Estimates, from a fitted model

For each compound: ML-estimated enthalpy of formation from the elements [eV/atom]; ML-estimated volume per atom [Å³]
AmBr₃O₉ is -0.66 15.44
Ge₃Th₅ is -0.77 26.9
Mg₃U is 0.04 23.8
La₃Sb₄U₃ is -0.88 29.8
K₄NpO₅ [I4/m, No. 87] is -2.39 17.81
Rb2PuI6 is -1.50 45.0
Cs4UO5 is -2.46 23.4
H₅Pa is -0.27 8.86
Cl₆NaPuRb₂ is -2.34 31.0
Cu₂HO₅Pa is -1.98 11.53
Pd₂Th is -0.93 20.3
Rh₁₃Th₃V₆ is -0.54 15.59
PS₁₀Th₃Yb is -1.86 23.0
Br₂Po is -0.45 34.0
Co2ThAl is -0.42 16.79
CePo3 is -0.89 33.8